Approximate values from a learned model for known or invented materials:

[ML-r²SCAN] Hf2NiPdSn2 (Pm), at 300 K: κ_lat = 10.9 W/(m·K)
[ML-r²SCAN] quartz-type AlAsO₄, evaluated at temperature T = 300 K: κ_lat = 4.4 W/(m·K)
[ML-r²SCAN] AgCd₂InS₄ (I-42m, tetragonal), evaluated at temperature T = 300 K: κ_lat = 1.91 W/(m·K)
[ML-r²SCAN] Ti₃Fe₂B₇RhO₂₁ (C2, monoclinic), evaluated at temperature T = 300 K: κ_lat = 11.6 W/(m·K)